# Learned estimates of DFT results for known or invented materials (not calculations)

Q: What does ML-DFT-r2SCAN give for cubic LiRaH3 (lithium radium hydride) in Pm-3m?
A: The clamped-ion dielectric permittivity ε(∞) is 4.28.